Estimated by a model fitted to DFT

Crystal & Symmetry & System & Method & Result \\
\hline
gallium mononitride & - & vacancy–Cu complex (Va$_\text{N}$–Cu$_\text{i}$) & ML-estimated HSE06 & pairing energy ((Va$_\text{N}$-Cu$_\text{i}$)$^{×}$ formed from Va$_\text{N}$′ + Cu$_\text{i}^{•}$, positive if bound) 2.31 eV \\
monoclinic ZrO2 & P21/c & Si on Zr's site next to interstitial Co & ML-predicted HSE06 & pairing energy ((Si$_\text{Zr}$-Co$_\text{i}$)′′ formed from Si$_\text{Zr}$′′ + Co$_\text{i}^{×}$, positive if bound) 1.12 eV \\
baddeleyite-type hafnium(IV) oxide & - & vacancy–N complex (Va$_\text{Hf}$–N$_\text{i}$) & ML-HSE06 & pairing energy ((Va$_\text{Hf}$-N$_\text{i}$)′′′′′′′ formed from Va$_\text{Hf}$′′′′ + N$_\text{i}$′′′, positive if bound) -1.14 eV \\
alpha-quartz silicon(IV) oxide & #154 & Hf–Cr complex (Hf$_\text{Si}$–Cr$_\text{i}$) & surrogate HSE06 & pairing energy (E$_F$ at the VBM, positive if bound) 0.35 eV \\